BiLaTe₃ (Pnma, No. 62), T/K = 300 by ML-r²SCAN+rVV10 → Wigner coherence term as a percentage of total κL 15.2
Sr₂Mg₂O₇B₂ (R3̄m, No. 166) by ML-r²SCAN+rVV10 → energy offset between the first and second valence bands 0.070 eV
Ni2Rb2Te3S (Pnma) by ML-r²SCAN+rVV10 → zero-point vibrational energy (ZPVE) 23.7 meV per atom
AgMnTi₈Y₃ (P4/mmm, No. 123) by ML-r²SCAN → elastic stiffness constant C11 127 GPa
PdPt₂Sb (P4/mmm, No. 123) by ML-r²SCAN → DOS at the Fermi level 0.86 per eV per atom
Nb₃KO₈ (Cmcm, No. 63), F dopant on an O site (F_O), in the growth regime where the defect forms most readily by ML-r²SCAN with HSE06 band edges (remark: further charges may be stable) → defect formation energy of the +1 charge state for EF at the valence band edge -2.94 eV
SnCa₃Te₄ (Cmmm, No. 65) by ML-r²SCAN+rVV10 → TD 242 K
SrRh2GeSi (I4mm) by ML-r²SCAN → elastic stiffness constant C11 215 GPa
Pt₂Sr₅O₉ (P321, No. 150) by ML-r²SCAN → longitudinal sound velocity 4.82 km s⁻¹
YbGe (P4/mmm, No. 123) by ML-r²SCAN → minimum unscreened plasma frequency 2.86 eV
PdNa₂F₄ (P4/ncc, No. 130), T/K = 300 by ML-r²SCAN → κ-weighted median phonon relaxation time 7.8 ps
SnAg₂Sr₃Se₅ (R3, No. 146) by ML-r²SCAN and r²SCAN+rVV10 → frequency of the highest polar LO mode 201 1/cm
C₁₃H₁₈Si₂O₃Sn (P1̄, No. 2) by ML-r²SCAN+rVV10 shifted to the HSE06 gap → long-wavelength limit of the optical refractive index n∞ 1.72
Ni₃CrCa₂P₄ (P4̄m2, No. 115) by ML-r²SCAN → energy of the lowest plasmon mode 18.2 eV
Ga₁₁Hf₄ (P1̄, No. 2) by ML-r²SCAN → Pugh ratio (K/G) 1.87
TaTi₅C₆ (P6̄2m, No. 189) by ML-r²SCAN → interband imaginary permittivity ε″ at 0.75 eV 11.5
Mg2Sn (Pnma) by ML-r²SCAN → reflectance at 633 nm 61.1 %
La₃Cs₂F₁₇ (P1̄, No. 2), F vacancy defect (Vac_F) by ML-DD-RSH-CAM (remark: further charges may be stable) → donor ionization energy (+/0) 2.75 eV
SnAs₂O₆ (P3̄1m, No. 162) by ML-HSE → predicted lowest direct bandgap including spin-orbit interaction 3.34 eV
BaNi3Ge2 (P63/mmc) by ML-r²SCAN → −Re(ε)/Im(ε) at a wavelength of 633 nm 0.24
AgReTe₂O₁₀ (I4₁/a, No. 88), T/K = 300 by ML-r²SCAN → Wigner coherence term as a percentage of total κL 23.1
Pd₅SbAs (P4/mmm, No. 123) by ML-r²SCAN → phonon free energy at 100 K 15.8 meV per atom
ordered Mg₀.₂₅Zn₀.₇₅Te (P4̄3m, No. 215) by ML-r²SCAN → maximum thickness-mode electromechanical coupling coefficient k_t² 0.00 %
Al₃Rh₂Ca₄ (C2/m, No. 12) by ML-r²SCAN → −Re(ε)/Im(ε) at a wavelength of 633 nm 0.59
CuSrBaP₂ (Cmc2₁, No. 36) by ML-r²SCAN+rVV10 → widest gap in the phonon density of states 24 1/cm
Be₈Cd₇CaO₁₆ (I4̄, No. 82) by ML-r²SCAN+U → mass per unit volume 5.62 g/cm^3
TlGeSb₃Cl₁₂ (P6₃/m, No. 176) by ML-r²SCAN → electronic band gap at the r2SCAN level without SOC 3.30 eV
Hg₃Ga₄Cd₉Ca₂S₂₀ (P4̄3m, No. 215) by ML-HSE → electronic dipole polarizability 83 Å³ per formula unit
Fddd RuGa2(111) on P-3m1 CaMg2Sb2(0001) by ML-r²SCAN+rVV10 with HSE06 band edges → conduction band offset ΔEc (positive if lower in CaMg₂Sb₂) 0.18 eV
Sc7TaB24O48 (P1), at 300 K by ML-r²SCAN → lattice thermal conductivity at a crystallite size of 100 nm 2.45 W m-1 K-1
Ba3Ru2Zn7 (I4/mmm) by ML-r²SCAN → Poisson ratio (ν) 0.326
ZnV₂O₆(001) covered by CaMg₂As₂(0001) by ML-r²SCAN+rVV10 with HSE06 band edges → conduction band offset ΔEc (positive if lower in ZnV₂O₆) 1.05 eV